Estimates, from a fitted model

# ML-estimated electron work function [electronvolts]
orthorhombic GeMgS2 (space group Pnma, orthorhombic) | 5.1
Ge1.3Fe0.7O3 | 4.8
F | 6.5
Ce0.1Zr0.9C0.91 | 3.5
GdLa6 | 3.2
Mg0.15Ga0.85 | 4.2
ZnCdC4(SP)4 | 5.1
tetragonal VAlO4 (space group P42/mnm, tetragonal) | 6.1
TlBi0.17Sb0.83Te2 (space group R-3m) | 4.7
hexagonal Zn1.6Sn0.4O2 (space group P63mc, hexagonal) | 4.7
TeSeO5 | 6.3
Pr0.94Sm0.06B5.87 | 3.0
In0.84Te0.5S0.5 | 4.7
BaAg1.9Cu0.1SnSe4 | 5.1
Ti3In4Se12 | 5.1
Cs2PtCl5.82I0.18 | 5.4